In place of calculations or measurements, all entries below give a machine-learned model's estimate of what the named method would yield. Some random noise has been added.

Within the ML-estimated r2SCAN approximation, the segregation energy per atom (most stable interface position minus a position inside the semiconductor) for the Na interstitial at the interface of Mg on Si(111) (remark: an idealized interface) takes the value about -0.30 eV.
The predicted bulk-to-interface segregation energy for an interstitial F atom at an interface site in the amorphous B0.9Hf0.1O1.55/Si(001) stack (remark: an idealized interface; a learned potential made the glass), using ML-estimated r2SCAN, is about -1.4 eV.
For the segregation energy (final minus initial energy as the dopant leaves the semiconductor interior for the best interface site) of an interstitial Nb atom at the Ge(110) face beneath a layer of VSi2 (remark: an idealized interface), ML-estimated r2SCAN yields about -3.5 eV.
The predicted segregation energy (best interface site versus semiconductor bulk, negative values favour pile-up) for the Zr interstitial at the boundary between Si(001) and a film of amorphous SiO2 (remark: an idealized interface; a learned potential made the glass), using ML-estimated r2SCAN, is about 0.1 eV.
The predicted best-site segregation energy (interface minus semiconductor interior) for substitutional Bi at the interface of Si(110) with an overlayer of Pb (fcc) (remark: an idealized interface), using ML-estimated r2SCAN, is -1.7 eV.
Density functional theory with ML-estimated r2SCAN puts the interfacial dopant segregation energy for the C_i defect at the buried interface of IrGa (relaxed from COD 1523837)-covered Si(111) (remark: an idealized interface) at about -1.17 eV.
The ML-estimated r2SCAN dopant segregation energy (positive if the dopant prefers the semiconductor interior to every interface site) for a single As atom replacing Si where CoSi meets Si(110) (remark: an idealized interface) is -0.71 eV.
The entry for interstitial Ag at an interface site in the Na (bcc)/Si(001) stack (remark: an idealized interface) records the ML-estimated r2SCAN segregation energy as about -2.12 eV.
